Neural-network predictions for materials that may not exist:

- monolayer h-BN on TiSe2: ML-r2SCAN+rVV10 with HSE06 band edges (remark: this method failed a lab check) E_c − E_F at the interface 3.99 eV
- TaN(110)–1L WSi2N4 interface: ML-r2SCAN+rVV10 with HSE06 band edges (remark: this method failed a lab check) E_c − E_F at the interface 0.46 eV
- monolayer Bi2Se3 on NiTe2: ML-r2SCAN+rVV10 with HSE06 band edges (remark: this method failed a lab check) E_c − E_F at the interface -0.62 eV
- monolayer TiS3 on In(001): ML-r2SCAN+rVV10 with HSE06 band edges (remark: this method failed a lab check) E_c − E_F at the interface 0.19 eV
- CuZn(110)–1L WSe2 interface: ML-r2SCAN+rVV10 with HSE06 band edges (remark: this method failed a lab check) E_c − E_F at the interface 0.66 eV
- Cu(110)–1L SnS interface: ML-r2SCAN+rVV10 with HSE06 band edges (remark: this method failed a lab check) E_c − E_F at the interface 0.72 eV
- VSe2–1L InSe interface: ML-r2SCAN+rVV10 with HSE06 band edges (remark: this method failed a lab check) E_c − E_F at the interface 1.05 eV
- Rh(111)–1L PdS2 interface: ML-r2SCAN+rVV10 with HSE06 band edges (remark: this method failed a lab check) E_c − E_F at the interface 0.80 eV
- Nb(110)–1L ZrS3 interface: ML-r2SCAN+rVV10 with HSE06 band edges (remark: this method failed a lab check) E_c − E_F at the interface -0.04 eV
- VS2–1L SnSe interface: ML-r2SCAN+rVV10 with HSE06 band edges (remark: this method failed a lab check) E_c − E_F at the interface 1.51 eV
- monolayer PtTe2 on Rh(110): ML-r2SCAN+rVV10 with HSE06 band edges (remark: this method failed a lab check) E_c − E_F at the interface 1.03 eV
- TaSe2–1L PtSe2 interface: ML-r2SCAN+rVV10 with HSE06 band edges (remark: this method failed a lab check) E_c − E_F at the interface 1.29 eV
- PdBi2–1L α-In2Se3 (tetrahedral In down) interface: ML-r2SCAN+rVV10 with HSE06 band edges (remark: this method failed a lab check) E_c − E_F at the interface 0.13 eV
- Pd(111)–1L α-In2Se3 (octahedral In down) interface: ML-r2SCAN+rVV10 with HSE06 band edges (remark: this method failed a lab check) E_c − E_F at the interface -0.20 eV
- W(111)–1L GaTe interface: ML-r2SCAN+rVV10 with HSE06 band edges (remark: this method failed a lab check) E_c − E_F at the interface 1.11 eV
- monolayer ZrS2 on Ir(111): ML-r2SCAN+rVV10 with HSE06 band edges (remark: this method failed a lab check) E_c − E_F at the interface 0.67 eV
- Re(0001)–1L HfSe2 interface: ML-r2SCAN+rVV10 with HSE06 band edges (remark: this method failed a lab check) E_c − E_F at the interface 0.21 eV
- Td-WTe2–1L HfS2 interface: ML-r2SCAN+rVV10 with HSE06 band edges (remark: this method failed a lab check) E_c − E_F at the interface 0.24 eV
- Rh(111)–1L GeSe interface: ML-r2SCAN+rVV10 with HSE06 band edges (remark: this method failed a lab check) E_c − E_F at the interface 0.79 eV
- Al(110)–1L BiOBr interface: ML-r2SCAN+rVV10 with HSE06 band edges (remark: this method failed a lab check) E_c − E_F at the interface -0.51 eV
- Nb(100)–1L h-BN interface: ML-r2SCAN+rVV10 with HSE06 band edges (remark: this method failed a lab check) E_c − E_F at the interface 1.64 eV
- ZrTe2–1L Bi2Te3 interface: ML-r2SCAN+rVV10 with HSE06 band edges (remark: this method failed a lab check) E_c − E_F at the interface -0.07 eV
- Bi(0001)–1L ZrS3 interface: ML-r2SCAN+rVV10 with HSE06 band edges (remark: this method failed a lab check) E_c − E_F at the interface 0.10 eV
- TaSe2–1L phosphorene interface: ML-r2SCAN+rVV10 with HSE06 band edges (remark: this method failed a lab check) E_c − E_F at the interface 1.33 eV
- Ag(111)–1L ZrS3 interface: ML-r2SCAN+rVV10 with HSE06 band edges (remark: this method failed a lab check) E_c − E_F at the interface 0.04 eV
- monolayer Bi2Se3 on Sn(101): ML-r2SCAN+rVV10 with HSE06 band edges (remark: this method failed a lab check) E_c − E_F at the interface -0.78 eV
- monolayer MoTe2 on Ti2CCl2: ML-r2SCAN+rVV10 with HSE06 band edges (remark: this method failed a lab check) E_c − E_F at the interface 0.96 eV
- Sc(0001)–1L PtSe2 interface: ML-r2SCAN+rVV10 with HSE06 band edges (remark: this method failed a lab check) E_c − E_F at the interface 1.38 eV
- Rh(110)–1L BiOBr interface: ML-r2SCAN+rVV10 with HSE06 band edges (remark: this method failed a lab check) E_c − E_F at the interface -0.42 eV
- Ti(10-10)–1L HfSe2 interface: ML-r2SCAN+rVV10 with HSE06 band edges (remark: this method failed a lab check) E_c − E_F at the interface 0.37 eV
- monolayer SnO on TaC(100): ML-r2SCAN+rVV10 with HSE06 band edges (remark: this method failed a lab check) E_c − E_F at the interface 1.30 eV
- W(100)–1L PtTe2 interface: ML-r2SCAN+rVV10 with HSE06 band edges (remark: this method failed a lab check) E_c − E_F at the interface 1.22 eV